Estimated by a model fitted to DFT

At the ML-predicted r2SCAN+rVV10 level, P42/mnm Ti2N(110) on P212121 BaSiO3(001) (remark: this method failed a lab check: work of separation) shows an interface separation energy of 1.15 J/m².
At the ML-predicted r2SCAN+rVV10 level, the orthorhombic calcium orthostannate (101)/cubic Li2AgSb(110) interface shows an interface separation energy of 1.2 J/m².
According to ML-predicted r2SCAN+rVV10, the hexagonal titanium diboride (10-12)/fcc silver(110) interface has an interface separation energy of 2.54 J/m².
At the ML-predicted r2SCAN+rVV10 level, the hexagonal LaGa2(0001)/orthorhombic aluminum tantalate (010) interface (remark: this method failed a lab check: work of separation) shows an interface separation energy of 1.65 J/m².
At the ML-predicted r2SCAN+rVV10 level, the bcc molybdenum(111)/hexagonal titanium(10-11) interface shows an interface separation energy of 5.28 J/m².
According to ML-predicted r2SCAN+rVV10, Ima2 Ba2In2O5(100) on Pm-3m KMgF3(100) has an interface separation energy of 0.92 J/m².
At the ML-predicted r2SCAN+rVV10 level, the hexagonal palladium silicide (0001)/α-Ti3AlC2(0001) interface shows an interface separation energy of 4.15 J/m².
At the ML-predicted r2SCAN+rVV10 level, the tetragonal copper cadmium germanium selenide (001)/cubic cadmium sulfide (100) interface shows an interface separation energy of 1.09 J/m².
According to ML-predicted r2SCAN+rVV10, the titanium disilicide (001) [Fddd]/hexagonal BaAgSb(11-20) interface (remark: this method failed a lab check: work of separation) has an interface separation energy of 1.4 J/m².
According to ML-predicted r2SCAN+rVV10, I4/mcm Hf2Si(211) on P-6m2 InSe(0001) (remark: this method failed a lab check: work of separation) has an interface separation energy of 1.38 J/m².
According to ML-predicted r2SCAN+rVV10, the cubic hafnium carbide (100)/tetragonal Nb5Se4(100) interface has an interface separation energy of 0.64 J/m².
At the ML-predicted r2SCAN+rVV10 level, P42/mnm TiO2(110) on R-3m KDyS2(0001) shows an interface separation energy of 0.34 J/m².
According to ML-predicted r2SCAN+rVV10, the tetragonal Sr2ZnN2(001)/cubic rubidium bromide (100) interface has an interface separation energy of 0.31 J/m².
At the ML-predicted r2SCAN+rVV10 level, the orthorhombic molybdenum diphosphide (010)/orthorhombic beryllium silicon nitride (010) interface (remark: this method failed a lab check: work of separation) shows an interface separation energy of 1.58 J/m².
According to ML-predicted r2SCAN+rVV10, P63/mmc Ta3AlC2(0001) on P4/mmm TlAlF4(001) (remark: this method failed a lab check: work of separation) has an interface separation energy of 0.62 J/m².
According to ML-predicted r2SCAN+rVV10, Fm-3m LiBr(110) on Fd-3m Ca2Nb2O7(110) has an interface separation energy of 0.56 J/m².
At the ML-predicted r2SCAN+rVV10 level, the orthorhombic FeAl6(100)/titanium dioxide (110) [P4_2/mnm] interface (remark: this method failed a lab check: work of separation) shows an interface separation energy of 1.52 J/m².
At the ML-predicted r2SCAN+rVV10 level, the cubic cobalt disilicide (111)/orthorhombic FeAl6(001) interface shows an interface separation energy of 2.79 J/m².
At the ML-predicted r2SCAN+rVV10 level, the zinc-blende zinc telluride (100)/cubic ScPtSb(110) interface shows an interface separation energy of 0.85 J/m².
According to ML-predicted r2SCAN+rVV10, the cubic FeCo(110)/rhombohedral copper aluminum oxide (01-12) interface (remark: this method failed a lab check: work of separation) has an interface separation energy of 1.52 J/m².
According to ML-predicted r2SCAN+rVV10, the cubic PdCu3(100)/spinel zinc thioaluminate (100) interface (remark: this method failed a lab check: work of separation) has an interface separation energy of 1.45 J/m².
According to ML-predicted r2SCAN+rVV10, the orthorhombic Ru2Si(010)/monoclinic tantalum oxynitride (100) interface (remark: this method failed a lab check: work of separation) has an interface separation energy of 1.52 J/m².
According to ML-predicted r2SCAN+rVV10, the cubic Sc3InN(100)/fcc copper(100) interface has an interface separation energy of 2.74 J/m².
According to ML-predicted r2SCAN+rVV10, Fm-3m NbC(100) on P42/mnm SnO2(110) (remark: this method failed a lab check: work of separation) has an interface separation energy of 1.18 J/m².